These calculated values have been blurred a little, so none is exact.

Our approximate r2SCAN meta-GGA estimate of the segregation energy relative to bulk silicon for a substitutional Be impurity (Ge or Si site) at the Ge-on-Si(001) interface (1.69×10¹⁴ per cm²) is about -1.01 eV.
We consider P in place of Ge at the interface of GaAs on Ge(001) (1.55×10¹⁴ per cm²), for which the approximate HSE06 hybrid DFT segregation energy relative to bulk germanium is about -0.1 eV.
The approximate HSE06 hybrid DFT binding energy for neutral defects (positive if bound) for Li substituting for Al adjacent to O substituting for N in wurtzite AlN (No. 186) is about 5.8 eV.
At the approximate r2SCAN+rVV10 with HSE06 band edges level, the n-SBH for a NiSi2(110) [Fm-3m] contact on ZnAs2(100) [P2_1/c] (remark: this method failed a lab check: a barrier's change between two metals on one substrate) is 0.13 eV.
This section concerns a crystalline W3ScN4 gate electrode on a-HfO2, interfacial oxygen 2 nm⁻² (remark: a learned potential made the glass), whose unrelaxed work of adhesion in approximate r2SCAN meta-GGA is 3.79 J/m².
For diffusion of the Si_Al-V_Al complex in Al (No. 225, fcc), the approximate r2SCAN meta-GGA 3D migration energy barrier E_m is 0.4 eV.
Within the approximate r2SCAN meta-GGA approximation, the change in the band offsets of Ge relative to Si0.25Ge0.75 for O as an interstitial at the interface of Ge on Si0.25Ge0.75(001) (1.59×10¹⁴ per cm²) (remark: the alloy is an ordered stand-in) takes the value about -0.03 eV.
The approximate HSE06+SOC functional places the conduction-band edge of AlP above that of AlAs0.3125P0.6875 for AlAs0.3125P0.6875/AlP on GaAs(001) at -0.1 eV.
When AuPb2 on GaAs(110) (remark: this method failed its lab check) is treated with approximate r2SCAN with HSE06 band edges, the p-SBH is 0.67 eV.
Entry for interstitial Pd diffusion in LaAlO3 (No. 167, rhombohedral, +2 charge state): approximate r2SCAN meta-GGA 3D migration energy barrier E_m = 3.67 eV.
For F substituting for O adjacent to the O vacancy in C-type Y2O3 (remark: F_O–v_O(-1) has rearranged away from the named sites), the acceptor ionization energy (0/-) at the approximate HSE06 hybrid DFT level of theory is 5.65 eV.
For a substitutional B impurity (Ge or Si site) at the Ge-on-Si(111) interface (1.95×10¹⁴ per cm²), we find the approximate HSE06 hybrid DFT segregation energy relative to bulk germanium to be 0.12 eV.
Density functional theory with approximate HSE06 hybrid DFT puts the [1 1 -1] migration barrier for interstitial N diffusion in Y3Al5O12 (No. 230, garnet, -1 charge state) at about 0.97 eV.
The E_rel (Ge site, Si0.75Ge0.25 atomic layer 2, main interface site = 0) that approximate r2SCAN meta-GGA assigns to substitutional Se on Ge or Si sites at the Si/Si0.75Ge0.25(001) heterointerface (1.66×10¹⁴ per cm²) (remark: the alloy is an ordered stand-in) is -0.02 eV.
